Estimates, from a fitted model

# ML-estimated band gap [electron volts]; ML-estimated Debye temperature [kelvin]; ML-estimated thermal conductivity λ [W/(m K)]; ML-estimated average atomic volume [Å³]
Cs$_{3}$Sb$_{0.6}$Eu$_{1.4}$Cl$_{9}$ 2.4 141 0.66 32.8
LaV$_{2}$Bi$_{0.98}$Y$_{0.02}$O$_{8}$ 2.6 326 1.7 13.96
Ba0.97Ca0.03H2CSO3F 5.3 290 1.2 13.00
Cs0.04Rb0.96AlF4 10.8 396 2.4 14.14
K1.96Na0.04S 2.2 249 2.9 33.5
RbSb$_{0.8}$Os$_{1.2}$O$_{6}$ 0.8 313 2.5 14.52
aluminum copper sulfide (Al$_{1.8}$Cu$_{0.2}$S$_{2.9}$) 3.0 436 2.7 18.33
SrNb$_{2}$As$_{2}$O$_{11}$ 3.3 406 2.0 14.08
Tl$_{6}$Sn$_{4}$Sb$_{6}$SeS$_{18}$ 1.6 172 0.59 26.6
Zn$_{0.5}$Mn$_{0.5}$Se$_{0.8}$S$_{0.2}$ (P6$_{3}$mc, hexagonal) 2.8 244 2.4 23.2
Ti$_{0.8}$Si$_{0.2}$O$_{2}$ 3.3 649 3.7 11.22
CaZnAs$_{2}$O$_{7}$ 4.7 409 2.6 12.59
GeIn$_{7}$BiO$_{8}$ 1.5 294 2.7 16.46
Pb$_{3}$MgNb$_{1.98}$Ta$_{0.02}$O$_{9}$ 3.5 336 1.4 13.37
Sm2ClCN3 3.3 284 3.5 17.27
Rb$_{2}$AgBi$_{0.46}$Sb$_{0.54}$Cl$_{6}$ 2.6 168 0.38 30.3